Estimated by a model fitted to DFT

ML-estimated HSE06 run on bixbyite In2O3 [Ia-3], W_In substitutional defect with the W_In substitutional defect as its nearest neighbour finished: binding energy (positive if they attract) (W_In(+3) + W_In(+3) → W_In–W_In(+6)) = -2.49 eV
estimated HSE06 run on monoclinic HfO2, Ta on Hf's site next to interstitial Cr finished: stabilization energy of the pair in Ta_Hf(0) + Cr_i(0) → Ta_Hf–Cr_i(0) = 0.56 eV